However they are worded, all statements below give machine-learned estimates of the named method's results, not calculations or measurements. Some random noise has been added.

The interstitial binding energy (relative to the existing neutral cluster and a distant neutral interstitial, positive if bound) for α-germanium containing a single manganese interstitial attached to the vacancy-dopant cluster N2V, according to ML-predicted HSE06 hybrid DFT, is 3.1 eV.
Result for interstitial zirconium bound to a monovacancy with one P substituted in its first shell in diamond-cubic Ge (Fd-3m), ML-predicted HSE06 hybrid DFT level, interstitial trapping energy (energy before capture minus energy after, neutral charge states throughout): 3.34 eV.
Within ML-predicted HSE06 hybrid DFT, the binding energy of the complex (neutral pair from neutral constituents, positive if bound) for the Mn_Ge–Znᵢ complex in Ge comes to 2.1 eV.
With ML-predicted HSE06 hybrid DFT, the complex binding energy (energy cost of separating the pair) for neutral pair from neutral constituents for Br on Si's site next to Na on Ge's site in zinc-blende SiGe (F-43m, an ordered alloy) is about 3.5 eV.
